Surrogate-model predictions

Mn₉Ra₃O₁₆(001) slab (P4̄m2)
functional: ML-r2SCAN
adsorption energy of F by r2SCAN: -0.85 eV

HfMgN₂(112̄1) slab (P3m1)
functional: ML-BEEF-vdW, on RPBE's structures
adsorption energy of CO by BEEF-vdW: -1.17 eV

In₂YN₃(101̄7) slab (R3m)
functional: an ML model of the study of adsorption in HSE06 (starting from r2SCAN's structures)
adsorption energy of O by HSE06: 1.16 eV

NiAc₂O₄(114) slab (I4/mmm)
functional: an ML model of the study of adsorption in HSE06+D4 (starting from r2SCAN's structures)
adsorption energy of H by HSE06+D4: -0.56 eV

Y2CH (R-3m), (11-20) surface
functional: an ML model of the study of adsorption in HSE06 (starting from r2SCAN's structures)
adsorption energy of S by HSE06: -3.38 eV

Co4SnGe3 (R3), (11-20) surface
functional: ML-BEEF-vdW, on RPBE's structures
adsorption energy of OH by BEEF-vdW: -0.16 eV

BiAgPd₂(110) slab (Fm3̄m)
functional: ML-RPBE
adsorption energy of H by RPBE: -0.10 eV

CoCaGe(010) slab (Pnma)
functional: ML-RPBE
adsorption energy of OH by RPBE: -1.56 eV